{"compound": "PdSnTe₂(101) slab", "space_group": "Pmn2₁", "method": "ML-r²SCAN", "adsorption energy of COOH by r2SCAN [eV]": -0.31}
{"compound": "Ta₆V₃Rh₃C₂(010) slab", "space_group": "Imm2", "method": "ML-r²SCAN", "adsorption energy of H by r2SCAN [eV]": -1.12}
{"compound": "CuGa₃As₂Te₂(112) slab", "space_group": "P4̄m2", "method": "an ML model of the study of adsorption in HSE06+D4 (starting from r²SCAN's structures)", "adsorption energy of S by HSE06+D4 [eV]": -0.10}
{"compound": "Th₄C₃P(112̄0) slab", "space_group": "R3̄m", "method": "ML-RPBE", "adsorption energy of OH by RPBE [eV]": -1.77}